Learned estimates of DFT results for real and hypothetical materials (not first-principles results)

compound; space group; functional; RPBE ΔE_ads(*S) [eV]
SnZr2Sb3 (112); P-4m2; ML-RPBE; -1.39